Learned estimates of DFT results for materials that may not exist.

| Compound | Theory | Interface energy [J/m²] |
|---|---|---|
| AuZn in contact with AlAs (001) | ML-r²SCAN | 0.7 |
| TiGa3 in contact with 6H-SiC (0001) | ML-r²SCAN | 1.5 |
| ZrSi2 in contact with CdSe (10-10) | ML-r²SCAN | -0.3 |
| PdSb on Si(111) | ML-r²SCAN | 0.3 |
| CrB on CdTe(001) | ML-r²SCAN | 2.2 |
| NiSb in contact with CdZnTe2 (001) | ML-r²SCAN | 0.8 |
| Ti2Pd in contact with InAlP2 (001) | ML-r²SCAN | -0.3 |
| ErPt3 in contact with CdSe (10-10) | ML-r²SCAN | 0.4 |
| TiRh3 in contact with InP (100) | ML-r²SCAN | -0.2 |
| CaSi2 in contact with diamond (111) | ML-r²SCAN | 2.8 |
| Hf2Ni in contact with AlGaN2 (000-1) | ML-r²SCAN | -1.4 |
| ZrNi2Ga in contact with diamond (100) | ML-r²SCAN | 3.7 |
| ScRh3 in contact with Si (110) | ML-r²SCAN | -1.8 |
| OsO2 in contact with Si (100) | ML-r²SCAN | -3.9 |
| Rh2Si in contact with diamond (111) | ML-r²SCAN | 3.7 |
| Ni5Ga3 in contact with Si (100), with segregated F | ML-r²SCAN | -0.3 |
| Y in contact with InGaP2 (110) | ML-r²SCAN | -3.7 |
| ScAg4 on InP(001) | ML-r²SCAN | 0.1 |
| Zr3In in contact with BeTe (001) | ML-r²SCAN | 0.1 |
| Er5Si3 on BAs(110) | ML-r²SCAN | -0.4 |
| ScRh3 on AlGaSb2(001) | ML-r²SCAN | -0.2 |
| CrGe in contact with GaN (0001) | ML-r²SCAN | 1.9 |
| ScSe in contact with InAlAs2 (110) | ML-r²SCAN | 0.1 |
| TiZn2 in contact with GaAs (100) | ML-r²SCAN | 0.5 |